# Surrogate-model predictions for real and hypothetical materials (not first-principles results)

- cubic zirconium dodecaboride (111)/rhombohedral GST124(0001): ML-r²SCAN+rVV10 with HSE06 band edges (remark: this method failed a lab check) electron barrier 0.14 eV
- GaSrGe in P4/nmm: ML-r2SCAN meta-GGA estimated band gap 0.00 eV
- amorphous Fe0.54Co0.36Ta0.1: ML-r2SCAN meta-GGA (remark: a learned potential made the glass; the modulus is about 15% above a fully relaxed glass's) Young's modulus 160 GPa
- ErCsP4O12 in P21/c: ML-HSE06 hybrid DFT (remark: 4f levels left out) estimated band gap 7.59 eV